Estimated by a model fitted to DFT

ML-predicted r2SCAN+rVV10 gives Pt (001) bonded to TaN-terminated Ta₂N (101̄1) (ε-Fe2N structure) (remark: this method has passed no lab check, and failed one on pairs that react) a work of separation W_sep of 4.24 J/m2.